Surrogate-model predictions for materials that may not exist (not first-principles results)

ML-HSE06+SOC gives In0.25Al0.125Ga0.625As/Cd0.25Mg0.75S on Si(001) (remark: this method failed a lab check) an electron barrier from the first layer into the second of 0.13 eV.
ML-HSE06+SOC gives an In0.6875Al0.3125As/GaAs0.0625Sb0.9375 heterostructure, coherently strained to (110)-oriented ZnTe (remark: this method failed a lab check) an electron barrier from the first layer into the second of 0.58 eV.
ML-HSE06+SOC gives CdS0.375Se0.625/MgSe on ZnTe(001) (remark: this method failed a lab check) an electron barrier from the first layer into the second of 1.25 eV.
ML-HSE06+SOC gives a GaAs0.5Sb0.5/Al0.875Ga0.125P0.0625Sb0.9375 heterostructure, coherently strained to (110)-oriented GaSb (remark: this method failed a lab check) an electron barrier from the first layer into the second of 1.04 eV.
ML-HSE06+SOC gives an Al0.25Ga0.75As/Hg0.5Cd0.5S0.6875Se0.3125 heterostructure, coherently strained to (110)-oriented InP (remark: this method failed a lab check) an electron barrier from the first layer into the second of -0.71 eV.
ML-HSE06+SOC gives an In0.1875Ga0.8125P/Si0.75Ge0.25 heterostructure, coherently strained to (001)-oriented Si0.28125Ge0.71875 (remark: this method failed a lab check) an electron barrier from the first layer into the second of -0.58 eV.
ML-HSE06+SOC predicts that an In0.1875Ga0.8125Sb/Al0.375Ga0.625P heterostructure, coherently strained to (001)-oriented GaAs (remark: this method failed a lab check) has an electron barrier from the first layer into the second of -0.03 eV.
ML-HSE06+SOC predicts that In0.5625Al0.4375As0.375Sb0.625/In0.625Al0.375Sb on InAs(001) (remark: this method failed a lab check) has an electron barrier from the first layer into the second of 0.29 eV.
ML-HSE06+SOC predicts that a GaAs0.3125Sb0.6875/In0.9375Al0.0625As heterostructure, coherently strained to (001)-oriented InAs (remark: this method failed a lab check) has an electron barrier from the first layer into the second of -0.47 eV.
ML-HSE06+SOC gives an In0.1875Al0.8125N/In0.1875Ga0.8125N heterostructure, coherently strained to (0001)-oriented In0.3125Al0.6875N (remark: this method failed a lab check) an electron barrier from the first layer into the second of -0.81 eV.
ML-HSE06+SOC predicts that an AlAs/In0.125Ga0.875As0.6875Sb0.3125 heterostructure, coherently strained to (110)-oriented GaAs (remark: this method failed a lab check) has an electron barrier from the first layer into the second of -0.07 eV.
ML-HSE06+SOC predicts that a ZnS/ZnS0.25Se0.75 heterostructure, coherently strained to (001)-oriented GaAs (remark: this method failed a lab check) has an electron barrier from the first layer into the second of -0.10 eV.
ML-HSE06+SOC gives In0.125Ga0.875As0.625Sb0.375/InAs0.5P0.5 on InP(001) (remark: this method failed a lab check) an electron barrier from the first layer into the second of -0.23 eV.
ML-HSE06+SOC gives an InP/GaP heterostructure, coherently strained to (001)-oriented InP (remark: this method failed a lab check) an electron barrier from the first layer into the second of 0.01 eV.
ML-HSE06+SOC gives Al0.4375Ga0.5625Sb/AlAs0.1875Sb0.8125 on InAs(110) (remark: this method failed a lab check) an electron barrier from the first layer into the second of 0.06 eV.
ML-HSE06+SOC predicts that a Si0.8125Ge0.1875/Si0.1875Ge0.75Sn0.0625 heterostructure, coherently strained to (001)-oriented Ge (remark: this method failed a lab check) has an electron barrier from the first layer into the second of 0.67 eV.